Machine-learning estimates, not calculations

Crystal  Symmetry  System  Method  Remark  Result
polar orthorhombic HfO2  -  P at a Hf site beside La on the Hf site  estimated HSE06  -  stabilization energy of the pair in La_Hf(-1) + P_Hf(-1) → La_Hf–P_Hf(-2) 0.28 eV
bixbyite Y2O3  -  B(i) [-1]  surrogate HSE06  -  migration barrier 1.93 eV
ZrO2  -  Co interstitial [0], monoclinic  estimated r2SCAN  -  migration barrier 2.04 eV
θ-Al2O3  -  nearest-neighbor pair of substitutional phosphorus on the oxygen sublattice and hafnium in place of one aluminum atom  estimated HSE06  shallow levels aren't counted  +1/0 level relative to the VBM 2.34 eV
α-SnO  -  nearest-neighbor pair of a Mn atom at an interstitial site and a Hf atom occupying a Sn site  estimated HSE06  shallow levels aren't counted  (+2/+1) level measured from the valence band maximum 0.43 eV
wurtzite GaN  -  vacancy-mediated As_N (V_N partner) with charge +3  estimated r2SCAN  -  migration barrier 3.05 eV
rhombohedral YOF  -  +4 state of Hf_int  ML-estimated r2SCAN  -  long-range migration barrier 2.38 eV
bixbyite In2O3  -  complex of a C_O substitution and a Ca_In substitution  surrogate HSE06  shallow levels aren't counted  +5/+3 ionization level above the VBM 2.01 eV
silicon  -  substitutional Te on the Si site paired with an interstitial Na atom at nearest-neighbour distance  ML-predicted HSE06  -  energy gain upon Te_Si(0) + Na_i(+1) → Te_Si–Na_i(+1) 0.41 eV
β-Ga2O3  -  La on Ga's site next to Sn on Ga's site  ML-estimated HSE06  shallow levels aren't counted  +2/+1 ionization level above the VBM 0.32 eV
bulk 2H-MoS2  -  mobile interstitial O in the 0 charge state  surrogate r2SCAN  -  migration barrier 1.28 eV
wurtzite AlN  P63mc  As atom occupying a N site next to Si in place of one N atom  surrogate HSE06  -  binding energy associated with As_N(0) + Si_N(+1) → As_N–Si_N(+1) 1.1 eV
2H-WSe2  -  Ga on W's site next to S on Se's site  estimated HSE06  shallow levels aren't counted  thermodynamic charge transition level (+1/0) from the valence band 0.03 eV
hexagonal La2O3  P-3m1  complex of zinc substituting for lanthanum and interstitial beryllium  estimated HSE06  -  reaction energy gain for Zn_La(+1) + Be_i(+2) → Zn_La–Be_i(+3) 0.61 eV
wurtzite ZnO  P63mc  Sc_Zn-Ti_Zn complex  ML-predicted HSE06  -  stabilization energy of the pair in Sc_Zn(+1) + Ti_Zn(+1) → Sc_Zn–Ti_Zn(+2) -0.42 eV
3C-SiC  -  1NN complex of the Ag_C substitutional defect with the O-on-C substitution  ML-HSE06  -  binding energy when E_F lies at the valence band's top -0.15 eV
anatase TiO2  -  single Sb atom replacing Ti in the first coordination shell of interstitial O  ML-estimated HSE06  -  binding energy (Fermi level at the conduction band's bottom) 0.3 eV
crystalline InGaZnO4, with Ga and Zn ordered in rows  -  complex of substitutional Mg on the Ga sublattice and a Sr atom occupying a Zn site  surrogate HSE06  -  neutral binding energy 0.23 eV
CuAu-I ordered InGaAs2  -  nearest-neighbor pair of Sb replacing a Ga atom and substitutional Cl on the As sublattice, an ordered alloy  ML-estimated HSE06  shallow levels aren't counted  position of the +2/0 level above the VBM 0.5 eV
HfZrO4  Pc  first-neighbour pair formed by In substituting for Hf and a single Y atom replacing Zr, an ordered alloy  ML-predicted HSE06  shallow levels aren't counted  0/-2 level relative to the VBM 1.08 eV
ZrSiO4  I41/amd  Sb_i with charge +5, zircon-type  ML-estimated r2SCAN  -  migration barrier 1.74 eV
GaP  F-43m  interstitial Br atom, q = +1, zinc-blende  ML-predicted r2SCAN  -  migration barrier 1.34 eV
CaF2  Fm-3m  Co on interstitial sites with charge 0, fluorite-type  estimated r2SCAN  -  migration enthalpy 1.3 eV
rhombohedral LaAlO3  -  1NN complex of Be on the Al sublattice with Si at a site normally held by Al  ML-predicted HSE06  shallow levels aren't counted  transition level below conduction band (+1/0) 4.71 eV